In3AlP4 (space group P-43m), Sb on Al's site by ML-r2SCAN with HSE06 band edges (remark: further charges may be stable) -> transition level ε(+1/0) measured down from the CBM 0.7 eV
Sc2LiGaSe5 (space group Cmc2_1), Zn_Ga by ML-DD-RSH-CAM (remark: further charges may be stable) -> transition level ε(+1/0) measured down from the CBM 2.0 eV